Machine-learning estimates, not calculations

We ran surrogate r2SCAN+rVV10 on the iron platinum (101) [P4/mmm]/titanium trialuminide (101) [I4/mmm] interface and found that its ideal work of separation (W_sep) is 3.87 J/m².
When the sodium (110) [Im-3m]/PtSn2 (111) [Fm-3m] interface is calculated with surrogate r2SCAN+rVV10, the ideal work of separation (W_sep) is 1.25 J/m².
When R-3m Y2C(0001) on P63/mmc Co(10-11) is calculated with surrogate r2SCAN+rVV10, the ideal work of separation (W_sep) is 3.36 J/m².
We ran surrogate r2SCAN+rVV10 on the Mo3Ga (111) [Pm-3n]/cadmium (0001) [P63/mmc] interface and found that its ideal work of separation (W_sep) is 2.49 J/m².
We ran surrogate r2SCAN+rVV10 on the titanium (0001) [P63/mmc]/Ta2AlC (0001) [P63/mmc] interface and found that its ideal work of separation (W_sep) is 5.2 J/m².
We ran surrogate r2SCAN+rVV10 on the LaNi2 (100) [Fd-3m]/holmium (10-10) [P63/mmc] interface and found that its ideal work of separation (W_sep) is 2.79 J/m².
When the InGaAs2 (100) [P-4m2] [zincblende (110)]/copper(I) iodide (100) [F-43m] interface is calculated with surrogate r2SCAN+rVV10, the ideal work of separation (W_sep) is 0.39 J/m².
We ran surrogate r2SCAN+rVV10 on the palladium monogermanide (011) [Pnma]/dinickel germanide (100) [Pnma] interface and found that its ideal work of separation (W_sep) is 2.19 J/m².
We ran surrogate r2SCAN+rVV10 on the NdHg (110) [Pm-3m]/CoPt (100) [P4/mmm] interface and found that its ideal work of separation (W_sep) is 3.6 J/m².
We ran surrogate r2SCAN+rVV10 on the PaIr3 (100) [Pm-3m]/titanium carbide (100) [Fm-3m] interface and found that its ideal work of separation (W_sep) is 3.33 J/m².
When the Mo3Ga (100) [Pm-3n]/nickel germanide (001) [Pnma] interface is calculated with surrogate r2SCAN+rVV10, the ideal work of separation (W_sep) is 3.56 J/m².
When the YMg (100) [Pm-3m]/ThNi2 (10-11) [P6/mmm] interface is calculated with surrogate r2SCAN+rVV10, the ideal work of separation (W_sep) is 2.63 J/m².
When R-3m Pt3Te4(0001) on P4/mbm Nb3Si2(110) is calculated with surrogate r2SCAN+rVV10, the ideal work of separation (W_sep) is 1.9 J/m².
We ran surrogate r2SCAN+rVV10 on I4/mmm In(101) on I4/mmm Ba2ZrS4(110) (remark: this method failed a lab check: work of separation) and found that its ideal work of separation (W_sep) is 0.52 J/m².
We ran surrogate r2SCAN+rVV10 on NiAl(110) on HfC(110) (rock salt structure) (remark: this method has passed no lab check, and failed one on pairs that react) and found that its separation work is 3.69 J/m².
We ran surrogate r2SCAN+rVV10 on the LaZn (110) [Pm-3m]/magnesium (0001) [P63/mmc] interface and found that its ideal work of separation (W_sep) is 1.48 J/m².
We ran surrogate r2SCAN+rVV10 on the platinum (111) [Fm-3m]/RbNdS2 (10-14) [R-3m] interface (remark: this method failed a lab check: work of separation) and found that its ideal work of separation (W_sep) is 1.35 J/m².
When the TbMg (100) [Pm-3m]/NbAu2 (11-20) [P6/mmm] interface is calculated with surrogate r2SCAN+rVV10, the ideal work of separation (W_sep) is 3.43 J/m².
When Zr(0001) on Na2O(111) (antifluorite structure) is calculated with surrogate r2SCAN+rVV10 (remark: this method failed a lab check: a work of adhesion's change between two substrates), the separation work is 0.7 J/m².
When the hafnium ditelluride (0001) [P-3m1]/PdCu3 (111) [Pm-3m] interface is calculated with surrogate r2SCAN+rVV10, the ideal work of separation (W_sep) is 1.13 J/m².
When the Co2MnSn (100) [Fm-3m]/lead zirconate (001) [Pbam] interface is calculated with surrogate r2SCAN+rVV10 (remark: this method failed a lab check: work of separation), the ideal work of separation (W_sep) is 2.35 J/m².
When cerium (001)/strontium fluoride (110) is calculated with surrogate r2SCAN+rVV10 (remark: this method failed a lab check: a work of adhesion's change between two substrates), the separation work is 0.67 J/m².
When the bismuth ruthenate (110) [Fd-3m]/TmTl (110) [Pm-3m] interface is calculated with surrogate r2SCAN+rVV10, the ideal work of separation (W_sep) is 3.73 J/m².
We ran surrogate r2SCAN+rVV10 on the indium fluoride (01-12) [R-3c]/Lu2WO6 (100) [P2/c] interface and found that its ideal work of separation (W_sep) is 1.74 J/m².
When silver (001)/calcium molybdate (112) is calculated with surrogate r2SCAN+rVV10 (remark: this method failed a lab check: a work of adhesion's change between two substrates), the separation work is 0.59 J/m².
We ran surrogate r2SCAN+rVV10 on Im-3m K(111) on Pnma TiSi(001) and found that its ideal work of separation (W_sep) is 0.88 J/m².
When P6/mmm ScB2(11-20) on Fm-3m RbI(100) is calculated with surrogate r2SCAN+rVV10 (remark: this method failed a lab check: work of separation), the ideal work of separation (W_sep) is 0.45 J/m².
When the tantalum diboride (10-11) [P6/mmm]/boron nitride (0001) [P63/mmc] interface is calculated with surrogate r2SCAN+rVV10 (remark: this method failed a lab check: work of separation), the ideal work of separation (W_sep) is 0.35 J/m².
When Pmmn RuB2(001) on Fm-3m ScAs(100) is calculated with surrogate r2SCAN+rVV10, the ideal work of separation (W_sep) is 2.64 J/m².
We ran surrogate r2SCAN+rVV10 on the molybdenum disilicide (101) [I4/mmm]/copper gallium sulfide (101) [I-42d] interface (remark: this method failed a lab check: work of separation) and found that its ideal work of separation (W_sep) is 1.52 J/m².
When R-3m As(0001) on Fm-3m ScAs(100) is calculated with surrogate r2SCAN+rVV10, the ideal work of separation (W_sep) is 0.55 J/m².
We ran surrogate r2SCAN+rVV10 on Pm-3m YZn(111) on P3121 GeO2(10-10) (remark: this method failed a lab check: work of separation) and found that its ideal work of separation (W_sep) is 3.65 J/m².